Crystal; Space group; Functional; Formation energy [eV/atom]
FrCuUS3; Cmcm; ML-r2SCAN+rVV10; -1.50
IrMgMnTa; F-43m; ML-r2SCAN; -0.31